Estimates, from a fitted model

Columns: ML-estimated modulus of elasticity [GPa]; ML-estimated formation enthalpy [eV per atom]; ML-estimated Debye θ [K]; ML-estimated bulk modulus K [gigapascals]; ML-estimated highest phonon frequency [cm-1]
ZrRuSb | 158, -0.72, 280, 150, 241
Eu0.92Pd4Sb6Sn6 | 90, -0.46, 220, 79, 186
Ce2N | 98, -1.14, 250, 69, 322
BaErGaCo | 39.5, -0.33, 150, 41, 232
NiGeMo | 229, -0.27, 400, 210, 314
Sr(HO)2 [P-3m1] | 48.1, -2.01, 340, 31, 3948
AlBI | 54, -0.33, 240, 32, 1058
LaAsSe4 | 41.9, -0.98, 200, 37, 281
LaCoC2 | 180, -0.34, 450, 150, 1068
AlNi0.5Cu0.5 | 180, -0.45, 460, 140, 349
Nd2Zr1.96Hf0.04O7 | 222, -3.82, 510, 160, 759
Pr7In6Ni2.45Ge5.55 | 91, -0.74, 240, 73, 211
NaSmSi [P-62m] | 81, -0.50, 320, 51, 277
Hf0.25Ti0.75C0.964 | 441, -0.98, 750, 240, 674
Cs4Hf2Sb2P4O19 | 69, -2.67, 290, 44, 1126
Ti3Si2Ge | 237, -0.75, 590, 140, 456
CaTi4Ni3O12 | 265, -2.71, 660, 210, 773
GaAl5 [R3] | 82, -0.03, 390, 76, 322
Hf0.7Nb0.3B2 [P6/mmm] | 559, -1.02, 730, 260, 840
H9Se6SN3 | 17.6, -0.10, 200, 14, 2405
TiZr4WN4 | 339, -1.57, 500, 230, 577
NbVW | 182, -0.04, 320, 240, 316
Ti0.89Ta0.11C | 472, -0.97, 840, 250, 707
LaMnCrGe2 | 128, -0.55, 310, 90, 281